Estimates, from a fitted model

# ML-estimated band gap [eV]; ML-estimated formation enthalpy [eV atom⁻¹]
K1.92Cs0.08V3O8 is 0.65, -2.5
Ti0.97Cu0.03O2 is 3.19, -3.2
CH6NPt0.1Sn0.9Br3 is 1.68, -0.43
Pr2CdTe4 is 1.11, -1.3
Zn2Sn0.25Ge0.75O4 is 4.17, -1.9
MgSr3Ta2O9 (P-3m1) is 4.46, -3.3
Ga0.9Fe0.1CuI4 is 2.64, -0.53
Sr3BO3 is 2.39, -2.8